Machine-learning estimates, not calculations

- wurtzite ZnO (space group P63mc), Cl_O-In_Zn pair: estimated HSE06 binding energy (positive if they attract) (Cl_O(+1) + In_Zn(+1) → Cl_O–In_Zn(+2)) -0.79 eV
- wurtzite GaN, N_i defect directly beside Sc occupying one Ga site: surrogate HSE06 binding energy (positive if they attract) (Sc_Ga(0) + N_i(-1) → Sc_Ga–N_i(-1)) 0.68 eV
- tetragonal GeO2, one Sc atom in place of a host Ge atom paired with substitutional Br on the O site at nearest-neighbour distance: estimated HSE06 fixed-charge binding energy for Br_O(+1) + Sc_Ge(0) → Br_O–Sc_Ge(+1) 0.79 eV
- alpha-Al2O3 (space group R-3c), 1NN complex of N on the O sublattice with B at a site normally held by Al: ML-predicted HSE06 stabilization energy of the pair in B_Al(0) + N_O(-1) → B_Al–N_O(-1) 0.63 eV